| Compound | Space group | Case | Functional | Remark | Result |
|---|---|---|---|---|---|
| K3Cu5Te4 | P-3m1 | Te on K's site, in the growth that favours it most | ML-r²SCAN+rVV10 with HSE06 band edges | further charges may be stable | defect formation energy E^f for a mid-gap Fermi level 1.28 eV |
| Cs₃BAs₂ | No. 15 | As vacancy (V_As), under the most favorable growth conditions for the defect | ML-r²SCAN+rVV10 with HSE06 band edges | further charges may be stable | defect formation energy E^f for a mid-gap Fermi level 1.55 eV |
| MoFe2P12 | Pbcn | interstitial H, in the growth that favours it most | ML-r²SCAN with HSE06 band edges | further charges may be stable | defect formation energy E^f for a mid-gap Fermi level 1.28 eV |
| CaBi2Ta2O9 | Cmc21 | N on O's site, in the growth that favours it most | ML-r²SCAN with HSE06 band edges | further charges may be stable | defect formation energy E^f for a mid-gap Fermi level 3.28 eV |
| Rb₃AuGe₄ | No. 59 | Al at the Ge position (Al_Ge), under the most favorable growth conditions for the defect | ML-r²SCAN with HSE06 band edges | further charges may be stable | defect formation energy E^f for a mid-gap Fermi level 0.81 eV |
| HgGe₃S₄ | No. 215 | Sr interstitial (Srᵢ) | an ML model of the study of a defect (r²SCAN+rVV10, against HSE06's band edges) | further charges may be stable | defect formation energy at mid-gap under the most favorable growth conditions 2.58 eV |
| Cu2InGaTe2Se2 | C2 | interstitial H, in the growth that favours it most | ML-r²SCAN+rVV10 with HSE06 band edges | further charges may be stable | defect formation energy E^f for a mid-gap Fermi level 1.82 eV |
| moly disulfide (MoS₂) | No. 160 | W at the Mo position (W_Mo), under the most favorable growth conditions for the defect | ML-r²SCAN+rVV10 with HSE06 band edges | further charges may be stable | defect formation energy E^f for a mid-gap Fermi level -0.03 eV |
| CdSc₂S₄ thiospinel | - | Cd antisite on the Sc site (Cd_Sc), under the most favorable growth conditions for the defect | ML-r²SCAN with HSE06 band edges | further charges may be stable | defect formation energy E^f for a mid-gap Fermi level 0.82 eV |
| AgZn2InTe4 | I-4 | In vacancy, in the growth that favours it most | ML-r²SCAN with HSE06 band edges | further charges may be stable | defect formation energy E^f for a mid-gap Fermi level 1.55 eV |
| Mn₂₁Si₇Mo₃Se₃₅S₇ | No. 2 | Mn self-interstitial (Mnᵢ), under the most favorable growth conditions for the defect | ML-r²SCAN+rVV10 with HSE06 band edges | further charges may be stable | defect formation energy E^f for a mid-gap Fermi level 1.63 eV |
| zinc indate (ZnIn₂O₄) | No. 227 | Zn antisite on the In site (Zn_In), under the most favorable growth conditions for the defect | ML-r²SCAN with HSE06 band edges | further charges may be stable | defect formation energy E^f for a mid-gap Fermi level 1.33 eV |
| KDyS2 | R-3m | Cl on S's site, in the growth that favours it most | ML-r²SCAN+rVV10 with HSE06 band edges | further charges may be stable | defect formation energy E^f for a mid-gap Fermi level -0.50 eV |
| ordered Hg₀.₅Cd₀.₅Te | No. 115 | H interstitial (Hᵢ), under the most favorable growth conditions for the defect | ML-r²SCAN+rVV10 with HSE06 band edges | further charges may be stable | defect formation energy E^f for a mid-gap Fermi level 1.42 eV |
| aluminium trifluoride (AlF₃) | No. 167 | Fe at the Al position (Fe_Al), under the most favorable growth conditions for the defect | ML-r²SCAN with HSE06 band edges | further charges may be stable | defect formation energy E^f for a mid-gap Fermi level 0.31 eV |
| CaZn₂Sb₂ | No. 164 | Cr at the Sb position (Cr_Sb), under the most favorable growth conditions for the defect | ML-r²SCAN+rVV10 with HSE06 band edges | further charges may be stable | defect formation energy E^f for a mid-gap Fermi level 1.47 eV |